LaY$_{2}$Si$_{3}$Pb$_{3}$ (space group P-42m) was studied in ML-r2SCAN meta-GGA, where its ε″ (interband, 2 eV) equals 20.7. Ir2Au4ZnCu3 (space group P-4m2) was studied in ML-r2SCAN meta-GGA, where its ε″ (interband, 2 eV) equals 20.5. Within ML-r2SCAN meta-GGA, Ba$_{3}$Mg$_{2}$Ga$_{4}$ (space group C2/m) is found to have an ε″ (interband, 2 eV) of 15.2. Within ML-r2SCAN meta-GGA, AuPd$_{5}$Pt$_{8}$ (space group Cmc2$_{1}$) is found to have an ε″ (interband, 2 eV) of 19.8. Sr$_{2}$AgCu$_{5}$ (space group Cmcm) was studied in ML-r2SCAN meta-GGA, where its ε″ (interband, 2 eV) equals 10.9. Within ML-r2SCAN meta-GGA, MgTi3Co4 (space group R-3m) is found to have an ε″ (interband, 2 eV) of 26.0. Within ML-r2SCAN+rVV10, Sr$_{3}$I$_{4}$Sb$_{4}$ (space group Pmmm) is found to have an ε″ (interband, 2 eV) of 5.15. MoPtRhIr (space group Pmmm) was studied in ML-r2SCAN meta-GGA, where its ε″ (interband, 2 eV) equals 46.9. Within ML-r2SCAN meta-GGA, CaSc$_{2}$ZrP$_{4}$ (space group P2/m) is found to have an ε″ (interband, 2 eV) of 13.4. Within ML-r2SCAN meta-GGA, Pd$_{2}$SbAs$_{2}$P (space group P2$_{1}$) is found to have an ε″ (interband, 2 eV) of 29.5. Within ML-r2SCAN meta-GGA, Y$_{4}$RuPt$_{2}$ (space group Pbam) is found to have an ε″ (interband, 2 eV) of 16.2. Nb$_{5}$AuS (space group F-43m) was studied in ML-r2SCAN meta-GGA, where its ε″ (interband, 2 eV) equals 28.6.